ML-r2SCAN meta-GGA predicts that tetragonal BeCu11Nb6Sc2 [P4/mmm, No. 123] has a density of states at the Fermi level of 0.58 per eV per atom.
ML-r2SCAN meta-GGA predicts that monoclinic AsBa3F28Sb3Sr [P21/c, No. 14] (absolute temperature 300 K) has a cutoff frequency for 90% of the phonon heat transport of 199 cm⁻¹.